# A fitted model's guesses for known or invented materials (not calculations)

When (TiO2)0.849(B2O3)0.043(SrO)0.075(Al2O3)0.032 glass is calculated with ML-r2SCAN with HSE06's shift (remark: a learned potential made the glass; this method failed a lab check), the estimated Eg (Tauc) is 4.09 eV.
When (Y2O3)0.492(PbO)0.387(Al2O3)0.121 glass is calculated with ML-r2SCAN with HSE06's shift (remark: a learned potential made the glass; this method failed a lab check), the estimated Eg (Tauc) is 3.40 eV.
We ran ML-r2SCAN with HSE06's shift on amorphous W23Se35Te42 (remark: a learned potential made the glass; this method failed a lab check) and found that its estimated Eg (Tauc) is 1.21 eV.
When Ta0.78Al0.22O1.803N0.318 glass is calculated with ML-r2SCAN with HSE06's shift (remark: a learned potential made the glass; this method failed a lab check), the estimated Eg (Tauc) is 3.96 eV.
When Hf0.56La0.24Si0.2O1.061N0.546 glass is calculated with ML-r2SCAN with HSE06's shift (remark: a learned potential made the glass; this method failed a lab check), the estimated Eg (Tauc) is 3.80 eV.
We ran ML-r2SCAN with HSE06's shift on amorphous C44Ti30Ba26 oxide (remark: a learned potential made the glass; this method failed a lab check) and found that its estimated Eg (Tauc) is 4.30 eV.
When (SiO2)0.5(GeO2)0.25(WO3)0.2(TiO2)0.05 glass is calculated with ML-r2SCAN with HSE06's shift (remark: a learned potential made the glass; this method failed a lab check), the estimated Eg (Tauc) is 4.65 eV.
When amorphous Si21Sb9As6Se64 is calculated with ML-r2SCAN with HSE06's shift (remark: a learned potential made the glass; this method failed a lab check), the estimated Eg (Tauc) is 2.00 eV.
When In42Se47S11 glass is calculated with ML-r2SCAN with HSE06's shift (remark: a learned potential made the glass; this method failed a lab check), the estimated Eg (Tauc) is 1.23 eV.
We ran ML-r2SCAN with HSE06's shift on As10Te33Se5S52 glass (remark: a learned potential made the glass; this method failed a lab check) and found that its estimated Eg (Tauc) is 0.98 eV.
When Ge41Te30Se29 glass is calculated with ML-r2SCAN with HSE06's shift (remark: a learned potential made the glass; this method failed a lab check), the estimated Eg (Tauc) is 0.68 eV.
We ran ML-r2SCAN with HSE06's shift on Hf0.61La0.26Zr0.13O1.314N0.371 glass (remark: a learned potential made the glass; this method failed a lab check) and found that its estimated Eg (Tauc) is 3.76 eV.